Estimates for ideal, clean interfaces

With estimated r2SCAN+rVV10, we obtain for the thallium(0001)–lanthanum phosphate (010) (monazite type) interface (remark: this method failed a lab check: a work of adhesion's change between two substrates) a work of separation of 0.4 J/m2. Calculations on hexagonal tantalum digermanide (0001) on top of titanium disilicide (001) [Cmcm] with estimated r2SCAN+rVV10 yield a work of separation of 2.9 J/m2. With estimated r2SCAN+rVV10, we obtain for hexagonal Nb₃S₄(101̄0) on top of cubic HoHg(100) a work of separation of 2.5 J/m2. Calculations on R-3m PdCoO2(0001) on R-3m RbLuSe2(0001) with estimated r2SCAN+rVV10 (remark: this method failed a lab check: work of separation) yield a work of separation of 1.1 J/m2.